Estimates only: a machine-learned model predicted what each named method would give, and no value below is a calculation or measurement. Some random noise has been added.

Q: What is the ML-estimated HSE06 incremental binding energy (separate cluster and interstitial minus the combined complex, all neutral) for interstitial Cu attached to the S3V cluster in germanium? A: 2.14 eV.
Turning to interstitial Nb adjacent to a substitutional Se atom in silicon (remark: all defects neutral), the ML-estimated HSE06 defect-defect binding energy amounts to about 0.8 eV.
The entry for SiGe, ordered as zinc blende (the real alloy is random) with C at an interstitial site sitting right next to Ag at a site normally held by Si records the ML-estimated HSE06 defect binding energy (pair and separate parts all uncharged, positive means bound) as 1.1 eV.
Property: pair dissociation energy (energy needed to split the neutral pair into isolated neutral defects); system: the Na interstitial and an extra vanadium atom between lattice sites in adjacent positions in the germanium lattice; ML-estimated HSE06 value: 0.9 eV.
At the ML-estimated HSE06 level, the pair dissociation energy (energy needed to split the neutral pair into isolated neutral defects) for Cr occupying one Si site paired with one Ru atom in place of a host Ge atom at nearest-neighbour distance in SiGe (F-43m) is 1.4 eV.
